Neither calculated nor measured, every value below is a machine-learned model's estimate of what the named method would find. Some random noise has been added.

For a system consisting of Cl on Si's site next to Ni on Si's site in diamond cubic Si (Fd-3m), the surrogate DFT-HSE06 binding energy E$_{b}$ (neutral defects, energy cost of separating the pair) is 1.69 eV.
As for the C_i defect attached to a vacancy decorated with two Zn on adjacent substitutional sites in Si (remark: all defects neutral), the binding energy of the added interstitial with surrogate DFT-HSE06 comes out at 4.3 eV.
Density functional theory with surrogate DFT-HSE06 puts the E_b (neutral defects, positive if bound) for the Ga–Pd complex (Ga_Ge–Pd_Ge) in diamond-cubic Ge at 0.61 eV.
Our surrogate DFT-HSE06 estimate of the interstitial detachment energy (cost of moving the added interstitial far from the cluster, all species neutral) for the dopant-decorated vacancy MgV in diamond cubic Si (Fd-3m) with Mn at an interstitial site attached is 2.17 eV.
System: a defect pair of sulfur on a lattice site and a chromium interstitial defect in diamond cubic Si; functional: surrogate DFT-HSE06; complex binding energy for neutral defects (energy cost of separating the pair): 1.0 eV.
For the complex formed when the Zr_i defect joins the vacancy-centred In2V cluster in diamond-cubic germanium, we find the surrogate DFT-HSE06 neutral-interstitial binding energy to be about 1.8 eV.
With surrogate DFT-HSE06, the binding energy E_b for neutral pair from neutral constituents (energy cost of separating the pair) for a Mn_{Si}-Co_{Si} pair in Si is 1.2 eV.
Modelling the P-N pair (P_Si–N_i) in zinc-blende SiGe (F-43m, an ordered alloy) with surrogate DFT-HSE06, one finds that the E_b (isolated defects minus complex) for neutral defects is 1.0 eV.
For the binding energy for neutral defects (positive = bound) of Ge-site Sn complexed with Ge-site Cd in zinc-blende SiGe (ordered mixed crystal), surrogate DFT-HSE06 yields 0.62 eV.
With the surrogate DFT-HSE06 functional, the complex binding energy (> 0 is attractive) for neutral pair from neutral constituents for Ga on Si's site next to interstitial C in zinc-blende SiGe (F-43m, an ordered alloy) works out to about 0.69 eV.
Surrogate DFT-HSE06 | Mo on Ge's site next to interstitial Pd in diamond-cubic Ge (Fd-3m) | association energy (neutral pair from neutral constituents, energy cost of separating the pair) | about 1.38 eV
The surrogate DFT-HSE06 prediction for the pairing energy (neutral pair from neutral constituents, isolated defects minus complex) of a substitutional Pt atom next to an interstitial Ta atom (Pt_Si–Ta_i) in silicon (Si) is 2.0 eV.
Based on surrogate DFT-HSE06, the E<sub>b</sub> (neutral pair from neutral constituents, energy cost of separating the pair) for the O–Hf complex (O<sub>i</sub>–Hf<sub>Ge</sub>) in Ge is estimated at about 1.9 eV.
The surrogate DFT-HSE06 prediction for the pair binding energy for neutral pair from neutral constituents (isolated defects minus complex) of O at an interstitial site complexed with O at an interstitial site in zinc blende SiGe (F-43m, ordered alloy) is 0.7 eV.
If surrogate DFT-HSE06 is used for the (Re(Ge)–Hf(Si)) defect complex in zinc-blende SiGe (alloy in an ordered configuration), the resulting binding energy (positive if they attract) (between neutral defects) is about 1.6 eV.
